Here we consider Cs0.1Na0.9H2N, which has an ML-estimated fundamental gap of 3.45 eV.
The room-temperature ML-estimated band gap of EuICl is 3.2 electron-volts.
Chapter 3 focuses on Cu1.1Pt0.83Pd0.119O0.021Bi0.97S2.96, with an ML-estimated indentation hardness of 2.50 GPa.
The ML-estimated atomic volume Ω of Bi2B3HS8 (Pbca, #61) is 20.5 Å³ per atom.
Lab notebook, p. 12: YGa3(LaO3)4, ML-estimated band gap = 4.69 eV
Input parameters for RbBr0.3Cl0.7: ML-estimated thermal conductivity λ = 1.73 W/mK
The ML-estimated Debye temperature θ_D of Sr2CuTe0.79W0.21O6 (room temperature) is 410 K.
Si3PdP4 datasheet
ML-estimated thermal conductivity (typ.): 9.0 W m⁻¹ K⁻¹
The reference value for the ML-estimated E_g of Ge0.2Si0.8C4H8O4 (space group P-421c, #114) is 3.45 eV.
As for Rb0.01K0.99ClO4, its ML-estimated band gap is 8.05 electron volts.
One useful number: Mo0.07W0.93Se2 has an ML-estimated band gap E_g of 1.46 electron volts.
Importantly, the ML-estimated bulk modulus of Fe2Se4O11 (P21/c, #14) is 37.9 gigapascals.